Surrogate-model predictions

Crystal; Symmetry; System; Theory; Remark; Result
BN; P63/mmc; niobium interstitial migration, hexagonal, +1 charge state; ML-predicted DFT (r2SCAN); -; migration barrier 0.38 eV
low quartz (SiO2); -; pair made of iodine incorporated on the oxygen sublattice and calcium incorporated on the silicon sublattice; estimated hybrid DFT (HSE06); shallow levels aren't counted; E(3+/2+) - E_VBM 0.94 eV
monoclinic HfO2; P21/c; Te on O's site next to interstitial H; ML-estimated hybrid DFT (HSE06); -; E_bind for Te_O^{••••••} + H_i^{•} ⇌ (Te_O-H_i)^{•••••••} (energy released on pairing) -0.95 eV
wurtzite ZnO; -; pair made of a lithium interstitial and rhenium incorporated on the zinc sublattice; ML-estimated hybrid DFT (HSE06); -; E_bind for Re_Zn^{••} + Li_i^{•} ⇌ (Re_Zn-Li_i)^{•••} (energy released on pairing) -0.98 eV
wurtzite GaN; P63mc; O on N's site next to interstitial Mn; ML-hybrid DFT (HSE06); -; E_bind for O_N^{•} + Mn_i^{×} + e⁻ ⇌ (O_N-Mn_i)^{×} (energy released on pairing) 0.26 eV
zinc-blende SiGe; F-43m; Al on Si's site next to P on Ge's site, an ordered alloy; ML-estimated hybrid DFT (HSE06); -; E_bind for Fermi level at the valence band maximum (energy released on pairing) 0.73 eV
monoclinic ZrO2; P21/c; As on O's site next to a vacancy of O; ML-estimated hybrid DFT (HSE06); shallow levels aren't counted; E(7+/5+) - E_VBM 1.37 eV
4H-SiC; -; pair made of bromine incorporated on the carbon sublattice and arsenic incorporated on the carbon sublattice; ML-hybrid DFT (HSE06); shallow levels aren't counted; E_CBM - E(3+/2+) 1.62 eV
theta-Al2O3; -; pair made of a vanadium interstitial and molybdenum incorporated on the aluminum sublattice; estimated hybrid DFT (HSE06); -; E_bind for Mo_Al^{•••} + vanadium_i^{••} ⇌ (Mo_Al-vanadium_i)^{•••••} (energy released on pairing) -2.33 eV
cubic ZnS; -; pair made of a copper interstitial and magnesium incorporated on the zinc sublattice; ML-estimated hybrid DFT (HSE06); -; E_bind for Mg_Zn^{×} + Cu_i^{••} ⇌ (Mg_Zn-Cu_i)^{••} (energy released on pairing) 0.09 eV
cubic Y2O3; -; pair made of a hydrogen interstitial and manganese incorporated on the yttrium sublattice; estimated hybrid DFT (HSE06); -; E_bind for Mn_Y^{×} + H_i^{•} ⇌ (Mn_Y-H_i)^{•} (energy released on pairing) 0.5 eV
ZnTe; F-43m; manganese interstitial migration, zinc-blende, neutral; ML-predicted DFT (r2SCAN); -; migration barrier 0.47 eV
Ga2O3; C2/m; rhenium interstitial migration, β-phase, +3 charge state; ML-hybrid DFT (HSE06); -; migration barrier 1.58 eV
InGaZnO4; P2/m; pair made of yttrium incorporated on the indium sublattice and nitrogen incorporated on the oxygen sublattice, an ordered alloy; ML-estimated hybrid DFT (HSE06); shallow levels aren't counted; E(4+/0) - E_VBM 1.02 eV
cubic GaAs; -; pair made of an arsenic vacancy and phosphorus incorporated on the arsenic sublattice; surrogate hybrid DFT (HSE06); -; E_bind for P_As^{×} + V_As^{•} ⇌ (P_As-V_As)^{•} (energy released on pairing) 0.14 eV
2H-MoS2; -; pair made of a lithium interstitial and scandium incorporated on the molybdenum sublattice; surrogate hybrid DFT (HSE06); -; E_bind for neutral defects (energy released on pairing) 1.95 eV
diamond-cubic Ge; Fd-3m; C on Ge's site next to interstitial Mn; ML-estimated hybrid DFT (HSE06); shallow levels aren't counted; E(+/0) - E_VBM 0.53 eV
c-Si; -; pair made of a substitutional palladium impurity and a substitutional carbon impurity; ML-hybrid DFT (HSE06); -; E_bind for Fermi level at the conduction band minimum (energy released on pairing) 0.52 eV
B1 MgO; -; pair made of a hydrogen interstitial and zirconium incorporated on the magnesium sublattice; ML-estimated hybrid DFT (HSE06); -; E_bind for Zr_Mg^{•} + H_i′ ⇌ (Zr_Mg-H_i)^{×} (energy released on pairing) 1.43 eV
ceria (CeO2); Fm-3m; Na on Ce's site next to Ta on Ce's site; estimated hybrid DFT (HSE06); shallow levels aren't counted; E(2+/+) - E_VBM 0.63 eV
HfZrO4; Pc; Ag on Zr's site next to Zn on Zr's site, an ordered alloy; surrogate hybrid DFT (HSE06); shallow levels aren't counted; E(-/2-) - E_VBM 1.3 eV
Cu2O; Pn-3m; pair made of a copper vacancy and beryllium incorporated on the copper sublattice; ML-estimated hybrid DFT (HSE06); -; E_bind for neutral defects (energy released on pairing) 2.33 eV
rhombohedral LaAlO3; R-3c; Cd on La's site next to F on O's site; ML-estimated hybrid DFT (HSE06); -; E_bind for Fermi level in the middle of the gap (energy released on pairing) 0.38 eV
2H-WSe2; -; pair made of a chromium interstitial and rhenium incorporated on the tungsten sublattice; ML-estimated hybrid DFT (HSE06); -; E_bind for Re_W^{×} + Cr_i^{×} ⇌ (Re_W-Cr_i)^{×} (energy released on pairing) 0.76 eV